1. In₀.₃₇₅Ga₀.₆₂₅As₀.₈₁₂₅Sb₀.₁₈₇₅/GaP₀.₀₆₂₅Sb₀.₉₃₇₅ interface, coherently strained to (001)-oriented GaAs: ML-HSE06+SOC (remark: this method failed a lab check) electron barrier from the first layer into the second 0.45 eV
2. GaSb/Cd₀.₈₇₅Mg₀.₁₂₅Te interface, coherently strained to (001)-oriented GaAs: ML-HSE06+SOC (remark: this method failed a lab check) electron barrier from the first layer into the second -0.35 eV
3. Ge₀.₈₇₅Sn₀.₁₂₅/Si₀.₂₁₈₇₅Ge₀.₆₈₇₅Sn₀.₀₉₃₇₅ interface, coherently strained to (001)-oriented Si: ML-HSE06+SOC (remark: this method failed a lab check) electron barrier from the first layer into the second -0.04 eV
4. Si₀.₃₇₅Ge₀.₆₂₅/Ge₀.₉₃₇₅Sn₀.₀₆₂₅ interface, coherently strained to (110)-oriented Si: ML-HSE06+SOC (remark: this method failed a lab check) electron barrier from the first layer into the second -0.12 eV
5. In₀.₃₁₂₅Ga₀.₆₈₇₅As₀.₅Sb₀.₅/Al₀.₉₃₇₅Ga₀.₀₆₂₅As interface, coherently strained to (001)-oriented InP: ML-HSE06+SOC (remark: this method failed a lab check) electron barrier from the first layer into the second 0.27 eV
6. In₀.₂₅Al₀.₇₅As₀.₄₃₇₅Sb₀.₅₆₂₅/In₀.₁₂₅Al₀.₁₈₇₅Ga₀.₆₈₇₅Sb interface, coherently strained to (001)-oriented GaAs: ML-HSE06+SOC (remark: this method failed a lab check) electron barrier from the first layer into the second 0.05 eV
7. Cd₀.₇₅Mg₀.₂₅S/In₀.₀₆₂₅Al₀.₃₇₅Ga₀.₅₆₂₅As interface, coherently strained to (001)-oriented InP: ML-HSE06+SOC (remark: this method failed a lab check) electron barrier from the first layer into the second 0.32 eV
8. Si₀.₈₇₅Ge₀.₁₂₅/Si₀.₈₁₂₅Ge₀.₁₈₇₅ interface, coherently strained to (001)-oriented Si₀.₂₁₈₇₅Ge₀.₇₈₁₂₅: ML-HSE06+SOC (remark: this method failed a lab check) electron barrier from the first layer into the second 0.05 eV
9. MgS₀.₉₃₇₅Te₀.₀₆₂₅/Al₀.₆₈₇₅Ga₀.₃₁₂₅P interface, coherently strained to (001)-oriented GaAs₀.₁₈₇₅P₀.₈₁₂₅: ML-HSE06+SOC (remark: this method failed a lab check) electron barrier from the first layer into the second -0.32 eV
10. Al0.6875Ga0.3125As0.4375Sb0.5625/In0.25Ga0.75As0.5Sb0.5 on In0.25Ga0.75As(001): ML-HSE06+SOC (remark: this method failed a lab check) electron barrier from the first layer into the second -0.39 eV
11. InAs/In₀.₆₈₇₅Ga₀.₃₁₂₅As₀.₆₈₇₅P₀.₃₁₂₅ interface, coherently strained to (001)-oriented InP: ML-HSE06+SOC (remark: this method failed a lab check) electron barrier from the first layer into the second 0.22 eV
12. Si₀.₆₂₅Ge₀.₃₇₅/Si₀.₇₁₈₇₅Ge₀.₂₈₁₂₅ interface, coherently strained to (001)-oriented InAs: ML-HSE06+SOC (remark: this method failed a lab check) electron barrier from the first layer into the second -0.02 eV
13. In₀.₁₂₅Al₀.₈₇₅As/In₀.₃₇₅Al₀.₆₂₅As₀.₆₈₇₅Sb₀.₃₁₂₅ interface, coherently strained to (001)-oriented GaAs: ML-HSE06+SOC (remark: this method failed a lab check) electron barrier from the first layer into the second 0.00 eV
14. Hg₀.₅Cd₀.₅Se/InAs₀.₅P₀.₅ interface, coherently strained to (001)-oriented InP: ML-HSE06+SOC (remark: this method failed a lab check) electron barrier from the first layer into the second 0.58 eV
15. In₀.₇₅Al₀.₂₅As/Al₀.₉₃₇₅Ga₀.₀₆₂₅P interface, coherently strained to (001)-oriented GaAs₀.₇₅Sb₀.₂₅: ML-HSE06+SOC (remark: this method failed a lab check) electron barrier from the first layer into the second 0.02 eV
16. GaSb/AlAs₀.₆₂₅P₀.₃₇₅ interface, coherently strained to (001)-oriented GaP: ML-HSE06+SOC (remark: this method failed a lab check) electron barrier from the first layer into the second -0.09 eV
17. InAs₀.₁₈₇₅P₀.₃₇₅Sb₀.₄₃₇₅/In₀.₆₈₇₅Al₀.₃₁₂₅As₀.₈₇₅P₀.₁₂₅ interface, coherently strained to (001)-oriented InP: ML-HSE06+SOC (remark: this method failed a lab check) electron barrier from the first layer into the second 0.08 eV
18. In₀.₃₇₅Ga₀.₆₂₅P/In₀.₂₅Al₀.₇₅As interface, coherently strained to (001)-oriented GaAs: ML-HSE06+SOC (remark: this method failed a lab check) electron barrier from the first layer into the second -0.03 eV
19. InAs₀.₃₁₂₅P₀.₆₈₇₅/In₀.₂₅Al₀.₇₅As₀.₇₅Sb₀.₂₅ interface, coherently strained to (001)-oriented In₀.₁₂₅Al₀.₈₇₅Sb: ML-HSE06+SOC (remark: this method failed a lab check) electron barrier from the first layer into the second 0.65 eV
20. Ge/In0.25Al0.75As0.3125P0.6875 on InP(001): ML-HSE06+SOC (remark: this method failed a lab check) electron barrier from the first layer into the second 0.30 eV
21. Zn₀.₂₅Cd₀.₇₅S₀.₃₁₂₅Te₀.₆₈₇₅/CdSe₀.₅Te₀.₅ interface, coherently strained to (001)-oriented ZnTe: ML-HSE06+SOC (remark: this method failed a lab check) electron barrier from the first layer into the second -0.18 eV
22. Si₀.₀₆₂₅Ge₀.₉₃₇₅/Si₀.₉₀₆₂₅Sn₀.₀₉₃₇₅ interface, coherently strained to (001)-oriented GaAs: ML-HSE06+SOC (remark: this method failed a lab check) electron barrier from the first layer into the second -0.51 eV
23. Al₀.₃₁₂₅Ga₀.₆₈₇₅As₀.₆₂₅P₀.₃₇₅/AlAs₀.₁₂₅P₀.₈₇₅ interface, coherently strained to (001)-oriented GaAs: ML-HSE06+SOC (remark: this method failed a lab check) electron barrier from the first layer into the second -0.56 eV
24. GaN/In₀.₁₂₅Al₀.₆₂₅Ga₀.₂₅N interface, coherently strained to (0001)-oriented AlN: ML-HSE06+SOC (remark: this method failed a lab check) electron barrier from the first layer into the second 0.25 eV